Surrogate-model predictions

When the NbRu(111) (P4/mmm)/AuSn(101̄1) (P6₃/mmc) interface is calculated with surrogate r2SCAN+rVV10, the work of separation W_sep is 3.35 J/m2.
When the NbRu(111) (P4/mmm)/AlGaN₂(100) (Pmc2₁) [wurtzite (11-20)] interface is calculated with surrogate r2SCAN+rVV10 (remark: this method failed a lab check: work of separation), the work of separation W_sep is 3.43 J/m2.
We ran surrogate r2SCAN+rVV10 on P63/mmc VP(10-10) on P3121 IrGe4(0001) and found that its work of separation W_sep is 1.97 J/m2.
We ran surrogate r2SCAN+rVV10 on the PdCoO₂(011̄5) (R3̄m)/SnO₂(101) (P4₂/mnm) interface (remark: this method failed a lab check: work of separation) and found that its work of separation W_sep is 1.79 J/m2.